Properties predicted by machine learning for known or invented materials (not simulated directly)

Formula & Theory & Remark & Electron injection barrier [eV] \\
\hline
tetragonal Ba2SnO4(001) with a tetragonal Sn(100) overlayer & ML-r2SCAN+rVV10 with HSE06 band edges & this method failed a lab check & 1.07 \\
cubic Y2O3(110) with a trigonal TiTe2(0001) overlayer & ML-r2SCAN+rVV10 with HSE06 band edges & this method failed a lab check & 4.13 \\
rock-salt CdO(100) with a fcc Ni(111) overlayer & ML-r2SCAN+rVV10 with HSE06 band edges & this method failed a lab check & -0.92 \\
rhombohedral ScAlCO(10-11) with a cubic ErSb(100) overlayer & ML-r2SCAN+rVV10 with HSE06 band edges & this method failed a lab check; 4f levels left out & 0.77 \\
tetragonal Ga2AsP(100) [zincblende (110)] with a cubic TbHg(100) overlayer & ML-r2SCAN+rVV10 with HSE06 band edges & this method failed a lab check; 4f levels left out & 1.00 \\
cubic K2SiF6(111) with a tetragonal TaO2(100) overlayer & ML-r2SCAN+rVV10 with HSE06 band edges & this method failed a lab check & 4.80 \\
Im-3m W(111) on R-3m Ba3Nb2O8(0001) & ML-r2SCAN+rVV10 with HSE06 band edges & this method failed a lab check & 1.01 \\
tetragonal ZnSnAs2(110) with a cubic YSb(100) overlayer & ML-r2SCAN+rVV10 with HSE06 band edges & this method failed a lab check & 0.19 \\